A fitted model's guesses for materials that may not exist:

Calculations on Zr₅TiSb₃ [P6₃/mcm, No. 193] with ML-DFT-r2SCAN yield a mean sound velocity vm of 3.06 km/s.
Calculations on Cu18Ni2Ag2Sn4Ir [P-62m] with ML-DFT-r2SCAN yield a mean sound velocity vm of 2.32 km/s.
With ML-r2SCAN+rVV10, we obtain for Rb₃YP₂S₈ [P2₁, No. 4] a mean sound velocity vm of 2.08 km/s.
With ML-DFT-r2SCAN, we obtain for Y₃PtCu₂ [P-3m1, No. 164] a mean sound velocity vm of 2.44 km/s.
With ML-DFT-r2SCAN, we obtain for Ca₂Ga₆P₅ [I4/mmm, No. 139] a mean sound velocity vm of 3.30 km/s.
Calculations on HfPdSn [F-43m, No. 216] with ML-DFT-r2SCAN yield a mean sound velocity vm of 2.76 km/s.
Calculations on SrEr₄Mo₁₅ [R-3m, No. 166] with ML-DFT-r2SCAN yield a mean sound velocity vm of 2.55 km/s.
Calculations on SrSnAl₃ [P4₂/mmc, No. 131] with ML-DFT-r2SCAN yield a mean sound velocity vm of 2.69 km/s.
Calculations on Ru₂CuAg [Fm-3m, No. 225] with ML-DFT-r2SCAN yield a mean sound velocity vm of 2.80 km/s.
Calculations on CuAg₄Mo₃As₃ [Pnma, No. 62] with ML-DFT-r2SCAN yield a mean sound velocity vm of 2.36 km/s.
With ML-DFT-r2SCAN, we obtain for SrRh₆GeSn₃ [P-6m2, No. 187] a mean sound velocity vm of 2.90 km/s.
With ML-DFT-r2SCAN, we obtain for Co₂CrGa [Fm-3m, No. 225] a mean sound velocity vm of 3.75 km/s.